Estimated by a model fitted to DFT

Q: What does ML-r2SCAN+rVV10 give for cubic Cu3Au(111)/monoclinic Sc2Si2O7(110) (remark: this method failed a lab check: work of separation)?
A: The work of separation is 0.82 J/m².

Task: estimate the ML-r2SCAN+rVV10 result for monoclinic BaBiO3(111)/cubic Rb2Te(110).
Answer: work of separation 0.94 J/m²

Task: estimate the ML-r2SCAN+rVV10 result for cubic LaRu2(100)/hexagonal Re(0001).
Answer: work of separation 3.84 J/m²

Q: What does ML-r2SCAN+rVV10 give for rhombohedral Ni3Se2(10-11)/tetragonal TaRu(110)?
A: The work of separation is 2.94 J/m².